Learned estimates of DFT results for real and hypothetical materials (not simulated directly):

[ML-r²SCAN + SOC] Ga1 La1 S5 Sr2 (space group #36): CB spin splitting = 0.0 meV
[ML-r2SCAN] Ba2 Ga1 Zr1 (space group #42): interband contribution to ε2 at 1 eV = 27.5
[ML-r2SCAN] Th6BP2 (space group P-62m): ρλ product along the least favorable axis = 29.3 ×10⁻¹⁶ Ω m²
[ML-r2SCAN] BaPdTeO6 (space group P-6c2), at 300 K: κL,c = 5.3 W/mK